Estimates from a network trained on simulations

Crystal	Theory	Remark	CBO (AlAs relative to InP) [eV]
InP/AlAs, coherently strained to (001)-oriented GaAs	ML-HSE06+SOC	this method failed a lab check	0.3